ML estimates for possibly hypothetical materials (not calculations):

[ML-HSE06] K₂GeP₅ (I4/mcm, No. 140): estimated VBM–CBM gap = 1.52 eV
[ML-DD-r2SCANH with spin-orbit coupling] TbTiVN4 (Pna21) (remark: 4f levels left out): estimated VBM–CBM gap = 2.23 eV
[ML-HSE06] La₈GeSe₃Ni₄ (R3̄m, No. 166): estimated VBM–CBM gap = 0.00 eV
[ML-HSE06] SrSbO(BO3) (Pnma): estimated VBM–CBM gap = 4.79 eV
[ML-HSE06] Cu₅GaO₃S (I4/mmm, No. 139): estimated VBM–CBM gap = 0.62 eV
[ML-DD-r2SCANH with spin-orbit coupling] Tl₃Sr₂US₆ (C2/m, No. 12): estimated VBM–CBM gap = 2.43 eV
[ML-HSE06] RaZn3O4 (P3121): estimated VBM–CBM gap = 2.91 eV
[ML-HSE06] MgCo2Sc3O8 (Cm): estimated VBM–CBM gap = 2.17 eV
[ML-HSE06] Sr5MnAs4 (Cm): estimated VBM–CBM gap = 1.45 eV
[ML-HSE06] Ag₃Al₅ (Cm, No. 8): estimated VBM–CBM gap = 0.00 eV
[ML-HSE06] Y5In3Se12 (Ia-3d): estimated VBM–CBM gap = 1.65 eV
[ML-HSE06] Au2BaSrF6 (Fm-3m): estimated VBM–CBM gap = 3.19 eV
[ML-HSE06] Mg₅In₄Bi₆Se₂₀ (P1, No. 1): estimated VBM–CBM gap = 1.84 eV
[ML-HSE06] K₈SnSb₄ (Fd3̄m, No. 227): estimated VBM–CBM gap = 0.86 eV
[ML-HSE06] CaThGe₃O₉ (R3̄, No. 148): estimated VBM–CBM gap = 5.64 eV
[ML-HSE06] Gd₂WO₆ (P2₁2₁2₁, No. 19): estimated VBM–CBM gap = 4.98 eV
[ML-HSE06] La₆Mg₂Ag₆P₃Pt₁₂Au₁₇ (P4mm, No. 99): estimated VBM–CBM gap = 0.00 eV
[ML-HSE06] Al2HfSe5 (P-3m1): estimated VBM–CBM gap = 1.07 eV
[ML-HSE06+D3] Bi₂InCa₃ (P3̄m1, No. 164): estimated VBM–CBM gap = 0.00 eV
[ML-HSE06] LiMg₂SiO₃N (Pmn2₁, No. 31): estimated VBM–CBM gap = 4.96 eV
[ML-HSE06] KRbNaAsF6 (I41/amd): estimated VBM–CBM gap = 5.98 eV
[ML-HSE06+D3] Ga₂SiSe (I4̄2d, No. 122): estimated VBM–CBM gap = 1.79 eV
[ML-HSE06] RhYO3 (Ibca): estimated VBM–CBM gap = 2.28 eV
[ML-HSEsol] NaCdInTe3 (C2221): estimated VBM–CBM gap = 1.79 eV
[ML-HSE06] Li₆CrSiO₈ (I4₁/amd, No. 141): estimated VBM–CBM gap = 2.80 eV
[ML-HSE06] AlInTeSe₃S (Pmn2₁, No. 31): estimated VBM–CBM gap = 1.72 eV
[an ML model of an optimally tuned hybrid with spin-orbit coupling] Cs₂LiAlAs₂ (P3m1, No. 156): estimated VBM–CBM gap = 1.51 eV
[ML-HSE06] RaCa₂Ti₂F₁₄ (I4/mmm, No. 139): estimated VBM–CBM gap = 6.44 eV
[ML-HSE06] TlCa₄Hf₁₂TaO₃₂ (P1̄, No. 2): estimated VBM–CBM gap = 4.47 eV
[ML-HSE06] VTi₂(PO₄)₃ (R3̄c, No. 167): estimated VBM–CBM gap = 0.94 eV
[ML-G0W0 with spin-orbit coupling] Sr₂ZnB₂S₂O₁₂ (P1, No. 1): estimated VBM–CBM gap = 8.48 eV
[ML-HSE06] Ag₄Pd₇PbSe₁₂ (Cm, No. 8): estimated VBM–CBM gap = 0.00 eV